Surrogate-model predictions

Q: What does estimated HSE06 give for interstitial silver (Ag<sub>i</sub>) diffusion in monoclinic HfO<sub>2</sub> [P2<sub>1</sub>/c, monoclinic] (net charge 0)?
A: The migration barrier is 2.07 eV.

Q: What does ML-predicted HSE06 give for a chlorine–iron defect pair (Cl<sub>C</sub>–Fe<sub>i</sub>) in 4H-SiC?
A: The binding energy (positive if they attract) (Cl_C(-1) + Fe_i(0) → Cl_C–Fe_i(-1)) is 1.06 eV.

Task: estimate the ML-estimated r2SCAN result for migration of the Mn<sub>Al</sub>–Vac<sub>Al</sub> pair in corundum Al<sub>2</sub>O<sub>3</sub> [R-3c, rhombohedral] (net charge -4).
Answer: migration barrier 2.43 eV

Task: estimate the ML-predicted HSE06 result for a hydrogen–potassium defect pair (H<sub>i</sub>–K<sub>i</sub>) in monoclinic ZrO<sub>2</sub> [P2<sub>1</sub>/c, monoclinic].
Answer: binding energy (positive if they attract) (between neutral defects) 2.66 eV